Machine-learning estimates, not calculations

When hexagonal VP(10-10)/orthorhombic PtO2(010) is calculated with ML-r2SCAN+rVV10 (remark: this method failed a lab check: work of separation), the work of separation W_sep is 3.7 J/m^2. We ran ML-r2SCAN+rVV10 on Ca(001) on HfO2(110) (polar orthorhombic hafnia structure) (remark: this method failed a lab check: a work of adhesion's change between two substrates) and found that its work of separation W_sep is 1.6 J/m^2. When hexagonal BaAgP(0001)/cubic GaSb(111)A is calculated with ML-r2SCAN+rVV10, the work of separation W_sep is 1 J/m^2. When cubic TiRu(111)/rhombohedral CaUO4(01-12) is calculated with ML-r2SCAN+rVV10 (remark: this method failed a lab check: work of separation), the work of separation W_sep is 2.5 J/m^2. When Cmcm Fe3Al2Si4(010) on I4/mmm Bi2O2Te(103) is calculated with ML-r2SCAN+rVV10 (remark: this method failed a lab check: work of separation), the work of separation W_sep is 1.8 J/m^2. We ran ML-r2SCAN+rVV10 on orthorhombic Nb3B4(001)/tetragonal Mo2N(001) and found that its work of separation W_sep is 3.9 J/m^2. When I4/mmm Pt2Si(100) on Cmce LaOS(111) is calculated with ML-r2SCAN+rVV10 (remark: this method failed a lab check: work of separation), the work of separation W_sep is 1 J/m^2. We ran ML-r2SCAN+rVV10 on tetragonal TiAl(110)/face-centered cubic Ni(110) and found that its work of separation W_sep is 4.4 J/m^2. When α-W(110)/orthorhombic NiGe(101) is calculated with ML-r2SCAN+rVV10, the work of separation W_sep is 4.4 J/m^2. We ran ML-r2SCAN+rVV10 on cubic Co2MnSi(110)/face-centered cubic Au(110) and found that its work of separation W_sep is 3 J/m^2. We ran ML-r2SCAN+rVV10 on Pm-3m ErMg(110) on P63/mmc Ta3AlC2(0001) and found that its work of separation W_sep is 3.4 J/m^2. When rhombohedral Y2C(0001)/rhombohedral NiS(11-20) is calculated with ML-r2SCAN+rVV10, the work of separation W_sep is 3.6 J/m^2.